# Learned estimates of DFT results for real and hypothetical materials

formula	space group	case	theory	remark	result
Pmn21 AgCu2PS4(010) on P42/mnm MnO2(100)	-	-	ML-r²SCAN+rVV10 with HSE06 band edges	-	valence band offset of AgCu2PS4 with respect to MnO2 0.98 eV
monoclinic ZnSn2Br6 (zinc tin bromide)	Cm	neutral Br vacancy, Br-rich	ML-r²SCAN+rVV10	-	formation enthalpy 2.56 eV
junction between PbSn0.25Zr0.75O3 and KNbO3, coherently strained to (001)-oriented LaScO3	-	-	an ML model of a dielectric-dependent hybrid + SOC	this method failed a lab check	valence band offset of PbZr0.75Sn0.25O3 with respect to KNbO3 0.55 eV
monoclinic Cr6Ge6Mg7Mn8Si4(1 0 0) surface	P2/m	-	ML-r²SCAN	-	E_surf 1.25 J m-2
Al3Sc(111) on SnO2-terminated BaSnO3(001)	-	-	ML-r²SCAN+rVV10 with HSE06 band edges	-	φ_Bn -0.57 eV
TaON	C2/m	F on O's site	ML-DD-RSH-CAM	further charges may be stable	(0/+) thermodynamic transition level above the valence band edge 3.85 eV
Fm-3m MgSe(100) on Fd-3m ZnRh2O4(110)	-	-	ML-r²SCAN+rVV10 with HSE06 band edges	-	valence band offset of MgSe with respect to ZnRh2O4 0.16 eV
cubic ordered SrTe0.25S0.75	Pm-3m	-	ML-r²SCAN+rVV10	-	shear elastic modulus 31.6 GPa
film of HfSn on Si(111), with B segregation	-	-	ML-r²SCAN	-	specific interface energy γ_i 0.41 J m-2
rhombohedral Al2Ga3S45Sb5Tb20	R-3m	-	ML-r²SCAN	-	optical permittivity ε_opt 6.76
Rh6GeSi	P4/mmm	Ge and Si on each other's sites, charge: 0	ML-r²SCAN	-	formation energy of a pair of neighbouring anti-site defects -0.07 eV
cubic LaAlO3(110)/tetragonal CuGaS2(101) heterojunction	-	-	ML-r²SCAN+rVV10 with HSE06 band edges	-	valence band offset of LaAlO3 with respect to CuGaS2 -2.47 eV